Surrogate-model predictions

Si on Hf's site next to interstitial vanadium (V, which isn't a vacancy) in monoclinic HfO2 (P21/c) was studied in ML-estimated HSE06 (remark: shallow levels aren't counted), where its transition level above valence band (-2/-3) equals 5.47 eV.
P migration by the interstitial mechanism in SiC (F-43m) (3C, charge +3) was studied in surrogate r2SCAN, where its migration barrier equals 2.9 eV.